Machine-learned estimates follow: all values approximate what the named method would give, and none is a calculation or measurement. Some random noise has been added.

Turning to Pt(111) in contact with PdCoO2(01-12) (delafossite structure) across an interface containing 5.8e14 O atoms per square centimetre (remark: this method has passed no lab check, and failed one on pairs that react), the ML-r2SCAN+rVV10 relaxed interfacial work of separation amounts to 1.59 J/m².
The short answer is that the ML-r2SCAN interfacial work of separation for a film of Au(001) on V-ended VB2(0001) (aluminium diboride structure) with F at an areal density of 4.3 nm^-2 at the interface (remark: not checked against measurements) is 1.76 J/m2.
System: an interface holding 6.7 atoms of Cl per square nanometre between RuAl(110) and ReB2(11-20) (rhenium diboride structure) (remark: this method has passed no lab check, and failed one on pairs that react); functional: ML-r2SCAN+rVV10; interfacial work of separation: about 0.8 J/m².
The ML-r2SCAN data give the impurity-modified work of separation for Mo(110) in contact with Sr-ended SrHfO3(010) (orthorhombic perovskite structure) across an interface containing 6.0 atoms/nm² of S (remark: not checked against measurements) as about 0.50 J/m².
Turning to the Pt(001)/LiNbO3(11-20) (lithium niobate structure) boundary decorated with Zr at a dose of 6.1e14 cm^-2 (remark: this method failed a lab check: a work of adhesion's change between two substrates), the ML-r2SCAN+rVV10 relaxed interfacial work of separation amounts to about 2.0 J/m2.
[ML-r2SCAN] The relaxed work of separation (cost per unit area of detaching the film, with the impurity on the more favourable face) for YF3(010) (β-YF3 structure) coated with Cu(111), with a sheet density of 1.3e15 F atoms per cm² at the boundary (remark: not checked against measurements) is 0.1 J/m².
We report the ML-r2SCAN+rVV10 relaxed separation work for the interface between Pt(001) and MgO(110) (rock salt structure) containing a sheet density of 6.0e14 C atoms per cm² (remark: this method failed a lab check: a work of adhesion's change between two substrates) as about 1.9 J/m².
Turning to the Bi(0001)/Ti-ended aluminium diboride-type TiB2(0001) interface after the addition of 9.5e14 atoms/cm² of B (remark: this method has passed no lab check, and failed one on pairs that react), the ML-r2SCAN+rVV10 interfacial work of separation (both surfaces relaxed, impurity retained by the one that binds it more strongly) amounts to 1.58 J/m2.
In this work, the relaxed work of separation (cost per unit area of detaching the film, with the impurity on the more favourable face) for In(101) in contact with Ta2C(0001) (anti-CdI2 structure) across an interface containing an amount of S equivalent to 0.38 ML (remark: this method has passed no lab check, and failed one on pairs that react) at the ML-r2SCAN+rVV10 level is 1.7 J/m².
Property: relaxed work of separation (impurity left on the energetically preferred surface); system: Ag(111) on TiSi2(001) (C49 structure) with B at a coverage of 2/3 ML trapped beneath the film (remark: this method has passed no lab check, and failed one on pairs that react); ML-r2SCAN+rVV10 value: about 1.7 J/m2.
Using ML-r2SCAN+rVV10, we find that the work of separation for Ir(111) on HfO2(111) (baddeleyite structure) with 8.2e14 atoms/cm² of Ti trapped beneath the film (remark: this method failed a lab check: a work of adhesion's change between two substrates) is 2.51 J/m².
In this work, the work of separation after relaxation for the Tl(0001)/V-ended aluminium diboride-type VB2(0001) interface after the addition of an amount of B equivalent to 0.57 ML (remark: not checked against measurements) at the ML-r2SCAN level is about 1.7 J/m².
For the work of adhesion (energy per area to part the interface into relaxed surfaces, leaving the impurity where the energy is lower) of the Rh(001)-on-ZnGa2O4(001) (spinel structure) interface carrying Si at an areal density of 13.0 nm^-2 (remark: not checked against measurements), ML-r2SCAN yields 0.94 J/m2.
